Output of a DFT surrogate (not simulated directly)

With ML-DFT-PBEsol, we obtain for Cr₂₇As₂₆I (F4̄3m, No. 216) a shear elastic modulus of 28 GPa.